Machine-learning estimates for real and hypothetical materials (not simulated directly).

LaCrTaO6 (P-31c) | ML-r2SCAN+U shifted to the HSE06 gap | n at 589 nm: 2.26
V2AlUO6 (Fm-3m) | ML-r2SCAN+U shifted to the HSE06 gap | n at 589 nm: 2.55
K2(AsF6)F2 (C2/m, monoclinic) | ML-r2SCAN shifted to the HSE06 gap | n at 589 nm: 1.39
BiAsTe3 (P2_1/m, monoclinic) | ML-r2SCAN+rVV10 shifted to the HSE06 gap | n at 589 nm: 5.87
Na3Mn(CO3)(PO4) (sodium manganese carbonophosphate) (P2_1/m, monoclinic) | ML-r2SCAN+U shifted to the HSE06 gap | n at 589 nm: 1.58
C4H12Cu3N20 (P-1) | ML-r2SCAN+rVV10 shifted to the HSE06 gap | n at 589 nm: 1.99
Ra2CrO5(OH) (Cm) | ML-r2SCAN shifted to the HSE06 gap | n at 589 nm: 2.04
Ca2VO3 (P-3m1, trigonal) | ML-r2SCAN+U shifted to the HSE06 gap | n at 589 nm: 2.05
GaTl4I2Cl2 (C2/m, monoclinic) | ML-r2SCAN+rVV10 shifted to the HSE06 gap | n at 589 nm: 3.01
V2Ag2TeH3PtO11 (P1, triclinic) | ML-r2SCAN shifted to the HSE06 gap | n at 589 nm: 2.28
TlBiS2O8 (Pnma) | ML-r2SCAN shifted to the HSE06 gap | n at 589 nm: 1.87
C2H14F4N2O2Mg (P-1, triclinic) | ML-r2SCAN+U+rVV10 shifted to the HSE06 gap | n at 589 nm: 1.47